Formula; Space group; Theory; Double refraction at long wavelengths
C26H32I2N4AlO2; No. 2; ML-r2SCAN+rVV10 shifted to the HSE06 gap; 0.4
RbMnP2O7; No. 14; ML-r2SCAN+U shifted to the HSE06 gap; 0.09
Li3(BiO3)Cl3; No. 2; ML-r2SCAN shifted to the HSE06 gap; 0.12
Se18H8B2N4S4; No. 2; ML-r2SCAN+rVV10 shifted to the HSE06 gap; 0.5
CdIrF6; No. 148; ML-r2SCAN shifted to the HSE06 gap; 0.04
Na2PuSe3; No. 12; ML-r2SCAN+rVV10 shifted to the HSE06 gap; 0.4
Sr6NbCrGe2O12; No. 14; ML-r2SCAN shifted to the HSE06 gap; 0.09
Cu3Al2O6; No. 139; ML-r2SCAN shifted to the HSE06 gap; 0.23
C34H20I4O2; No. 2; ML-r2SCAN+rVV10 shifted to the HSE06 gap; 0.5
TaH8S13OF7; No. 15; ML-r2SCAN+rVV10 shifted to the HSE06 gap; 0.24
Pb2ZnO2Br2; No. 12; ML-r2SCAN+rVV10 shifted to the HSE06 gap; 0.09
BaNiO2; P-4; ML-r2SCAN+U shifted to the HSE06 gap; 0.16
PbIn2Se2S2; Cccm; ML-r2SCAN+rVV10 shifted to the HSE06 gap; 0.14
MgNb2O4; No. 160; ML-r2SCAN+rVV10 shifted to the HSE06 gap; 0.7
Mg19GeSe6S14; No. 15; ML-r2SCAN+rVV10 shifted to the HSE06 gap; 0.009
Bi2OSe2; P42/n; ML-r2SCAN shifted to the HSE06 gap+SOC; 0.5